Y4AsPtC2 in C2/c, (101) surface plane / ML-r2SCAN meta-GGA / work function: 3.39 eV
SrSc2TiS6 in R-3, at 300 K / ML-r2SCAN meta-GGA / isotopically pure lattice thermal conductivity: 2.38 W/(m K)
delafossite PtCoO2(01-12) grown on tetragonal CuAl2(110) / ML-r2SCAN+rVV10 (remark: this method failed a lab check) / work of separation: 2.85 J/m²
tetragonal Zr3GeO8(001)/orthorhombic Ag2BaSnS4(001) stack / ML-r2SCAN+rVV10 with HSE06 band edges / valence offset (film less substrate): -3.34 eV
Y2ZrGeTe6 in R-3m / ML-r2SCAN+rVV10 / formation energy: -1.07 eV/atom
NbAu4Ge in C2/m, (31-2) surface / ML-r2SCAN meta-GGA / adsorption energy of O by r2SCAN: -0.85 eV
body-centered cubic Li(110)/orthorhombic BaCu2S2(001) interface / ML-r2SCAN+rVV10 with HSE06 band edges (remark: this method failed a lab check) / electron barrier: 0.83 eV
ordered GaAs0.75P0.25 in P-43m, Si dopant on an As site / an ML model of the study of a defect (r2SCAN, against HSE06's band edges) (remark: further charges may be stable) / defect's formation energy in mid-gap, under the growth that favours it: 0.22 eV
C14H8Cu2N6O in C2/c / ML-r2SCAN+rVV10 / hole mass: 4.2 m_e
La4In4SnPd3Pt2 in P-3m1 / ML-r2SCAN meta-GGA / plasma frequency: 3.19 eV
amorphous Al71Nb26La3 oxide / ML-r2SCAN meta-GGA (remark: a learned potential made the glass) / static dielectric constant: 12.8
Rb3TiBi3S6O2 in P-1 / ML-r2SCAN+rVV10 / predicted band gap: 1.77 eV